Within ML-r2SCAN, Hf3Rh3Te8 (space group R-3m) is found to have a smallest eigenvalue of the unscreened plasma frequency tensor of 1.62 eV.
Within ML-r2SCAN, ZnCo7 (space group I4/mmm) is found to have a smallest eigenvalue of the unscreened plasma frequency tensor of 5.83 eV.